Estimates, from a fitted model

For each compound: ML-estimated polycrystalline Young's modulus [GPa]; ML-estimated atomic volume [Å^3]
Li8Ti2C9N | 117, 10.4
TaSiGe | 319, 15.4
Mn0.95O0.05Si | 268, 11.9
CO4 | 15.3, 13.6
Zr2.97Ti0.03Si2 | 219, 18.6
CuP4 | 121, 17.9
Cu3Si | 167, 11.9
Ta1.1Ti6.9O0.02 | 115, 17.6